Surrogate-model predictions

Q: What does estimated HSE06 give for the Mo_Hf substitutional defect directly beside F substituting for O in monoclinic HfO2 (remark: shallow levels aren't counted)?
A: The position of the +3/+2 level above the VBM is 2.28 eV.